Ca$_5$TeSe$_4$ (space group I4/m)
functional: ML-r2SCAN meta-GGA
r2SCAN-BTE orientationally averaged lattice thermal conductivity at room temperature in the isotopically pure limit: 8.5 W/m·K

WGa$_4$Sc$_2$O$_{12}$ (space group R$\bar{3}$), temperature: 300
functional: ML-r2SCAN meta-GGA
r2SCAN-BTE orientationally averaged lattice thermal conductivity at room temperature in the isotopically pure limit: 5.6 W/m·K

CaMg2Fe2N4 (space group Cm), at 300 K
functional: ML-r2SCAN meta-GGA
isotopically pure lattice thermal conductivity: 6.9 W/m·K

C$_8$H$_8$O$_3$ (space group P$\bar{1}$), at T = 300 K
functional: ML-r2SCAN meta-GGA
isotopically pure lattice thermal conductivity: 1.74 W/m·K

C$_8$H$_{14}$N$_4$S (space group C2/m), at T = 300 K
functional: ML-r2SCAN+rVV10
isotopically pure lattice thermal conductivity: 1.60 W/m·K

zircon ThGeO$_4$, temperature: 300
functional: ML-r2SCAN meta-GGA
r2SCAN-BTE orientationally averaged lattice thermal conductivity at room temperature in the isotopically pure limit: 12.0 W/m·K

Ac2MgTiS6 (space group C2/m)
functional: ML-r2SCAN meta-GGA
r2SCAN-BTE orientationally averaged lattice thermal conductivity at room temperature in the isotopically pure limit: 1.44 W/m·K

Li$_2$B$_3$O$_4$N (space group Pm)
functional: ML-r2SCAN meta-GGA
r2SCAN-BTE orientationally averaged lattice thermal conductivity at room temperature in the isotopically pure limit: 20.4 W/m·K

KYH$_2$V$_2$O$_8$ (space group C2/c), at T = 300 K
functional: ML-r2SCAN meta-GGA
isotopically pure lattice thermal conductivity: 1.56 W/m·K

Ru$_2$CaO$_6$ (space group P$\bar{3}$1m), at T = 300 K
functional: ML-r2SCAN meta-GGA
isotopically pure lattice thermal conductivity: 8.9 W/m·K

CdZn$_3$S$_4$ (space group R3m), at T = 300 K
functional: ML-r2SCAN meta-GGA
isotopically pure lattice thermal conductivity: 12.2 W/m·K

TiLiSi$_2$O$_6$ clinopyroxene (space group C2/c), at T = 300 K
functional: ML-r2SCAN+U
isotopically pure lattice thermal conductivity: 5.7 W/m·K